Estimates, from a fitted model

# ML-estimated lattice parameter a [Å]; ML-estimated bulk modulus K [gigapascals]; ML-estimated heat conductivity [W/(m K)]; ML-estimated volume per atom [Å³]
NdInSi (space group I41/amd) is 4.325 73 3.25 23
Nd3Al5O12 (space group Ia-3d) is 11.94 178 8.9 11.3
CdO₆TeW (space group #113) is 5.386 68 1.54 14.0
Ca₂H₆Mg (space group #164) is 5.142 47.7 5.7 11.1
Ni0.9Mn0.1Al2O4 (space group Fd-3m) is 8.37 217 8.2 9.4
Ba₄Ce (space group #194) is 6.224 10.6 3.15 57
SrPtI6 (space group R-3) is 8.62 13.1 0.64 39
As₂GeNi (space group #204) is 7.46 96 15.7 17.6
Cd0.9Co0.1Se (space group P63mc) is 5.083 52 2.29 27
HfNCl₀.₆₄₄Br₀.₀₅₆ (space group #166) is 3.672 75 5.7 16.4
F₄H₈Si₅ (space group #82) is 7.80 8.7 3.27 13.7
Fe0.06Ni0.82Co2.18Bi0.01Pb0.01S3.92 (space group Fd-3m) is 9.49 108 4.99 14.9
Sr2CuSi2O7 (space group P-421m) is 7.98 100 3.18 13.8
AgRbTe (space group #129) is 4.793 24.4 0.86 33
BaCsAs (space group P63/mmc) is 6.39 20.6 0.65 40
Au₂B₂Nd (space group #139) is 4.035 139 19.3 15.4
F₆H₆IN₂O₄Re (space group #205) is 8.59 14.2 0.96 12.5
Sb₂SnTe₆Zn (space group #99) is 4.987 29.9 0.60 31
As₂CdPr₂ (space group #127) is 7.42 65 2.76 26
Pd₀.₆Au₀.₄ (space group #225) is 4.131 184 80 15.6
Cu₀.₂₉Ag₁.₁₆Mn₀.₅₈As₀.₉₇ (space group #129) is 4.780 74 5.7 17.5
Tb0.15Y0.85Ga3 (space group P63/mmc) is 5.676 75 25.2 19.3
O₄Pd₂Se (space group #227) is 9.49 60 4.48 13.9
Li₀.₁₃Ag₀.₈₇GaSe₂ (space group #122) is 6.070 51 0.72 24